Hf<sub>5</sub>Zr<sub>2</sub>Ti<sub>3</sub>Bi<sub>4</sub> in P-3m1
functional: ML-r²SCAN
ω<sub>p</sub>: 2.16 eV

YPdAg<sub>4</sub>Ge in P4/mmm
functional: ML-r²SCAN
ω<sub>p</sub>: 4.85 eV

Y2Ni4CuGe3 in P-4m2
functional: ML-r²SCAN
ω<sub>p</sub>: 4.28 eV

HfPdCuZn in P4mm
functional: ML-r²SCAN
ω<sub>p</sub>: 5.20 eV

Ni<sub>3</sub>CdZn<sub>2</sub>Al<sub>12</sub> in I4<sub>1</sub>/amd
functional: ML-r²SCAN
ω<sub>p</sub>: 5.00 eV

MoO in P6<sub>3</sub>/mmc
functional: ML-r²SCAN
ω<sub>p</sub>: 6.00 eV

Ta<sub>4</sub>CN<sub>3</sub> in P2/m
functional: ML-r²SCAN
ω<sub>p</sub>: 6.45 eV

Sc2V5CrFe3Ru5 in P3m1
functional: ML-r²SCAN
ω<sub>p</sub>: 2.44 eV

SrSmGeSi2 in I4mm
functional: ML-r²SCAN
ω<sub>p</sub>: 3.95 eV

V4Co13Ni6Pd5 in Pm
functional: ML-r²SCAN
ω<sub>p</sub>: 2.74 eV

V<sub>8</sub>FeTe<sub>12</sub>S<sub>4</sub> in P2/m
functional: ML-r²SCAN
ω<sub>p</sub>: 1.46 eV

In<sub>2</sub>GeSe<sub>4</sub> in C2/m
functional: ML-r²SCAN
ω<sub>p</sub>: 0.52 eV

Mg<sub>12</sub>Zr<sub>4</sub>In<sub>11</sub>Ni in R-3
functional: ML-r²SCAN
ω<sub>p</sub>: 3.07 eV

La<sub>3</sub>Ni<sub>3</sub>Cu in P6<sub>3</sub>/m
functional: ML-r²SCAN
ω<sub>p</sub>: 2.52 eV

Y3Fe7Ga2 in R-3m
functional: ML-r²SCAN
ω<sub>p</sub>: 2.47 eV

CoAg3 in Pmm2
functional: ML-r²SCAN
ω<sub>p</sub>: 5.87 eV

CaAl5In7 in Imm2
functional: ML-r²SCAN
ω<sub>p</sub>: 6.11 eV

Pd<sub>4</sub>Pt<sub>4</sub>In in I4/mmm
functional: ML-r²SCAN
ω<sub>p</sub>: 5.66 eV

TiV<sub>3</sub>Te<sub>8</sub> in R-3m
functional: ML-r2SCAN+rVV10
ω<sub>p</sub>: 2.00 eV

MoSiTe in P4/nmm
functional: ML-r2SCAN+rVV10
ω<sub>p</sub>: 2.61 eV

U<sub>4</sub>PSb<sub>3</sub> in I4/mmm
functional: ML-r2SCAN+rVV10
ω<sub>p</sub>: 2.11 eV

La2Pd2SbAs in P-6m2
functional: ML-r²SCAN
ω<sub>p</sub>: 1.26 eV

Ba<sub>2</sub>RhAg<sub>2</sub> in C2/m
functional: ML-r²SCAN
ω<sub>p</sub>: 2.53 eV

LaMg<sub>2</sub>Ir<sub>3</sub> in P-3m1
functional: ML-r²SCAN
ω<sub>p</sub>: 5.08 eV